Surrogate-model predictions

Calculations on B on Hf's site next to Mg on Hf's site in polar orthorhombic HfO2 with ML-predicted HSE06 yield a neutral complex dissociation energy of 1.63 eV. Calculations on the nearest-neighbour configuration of a single Ni atom replacing Si and Ge on the C sublattice in 4H-SiC with ML-HSE06 yield a binding energy in the neutral charge state of 0.97 eV.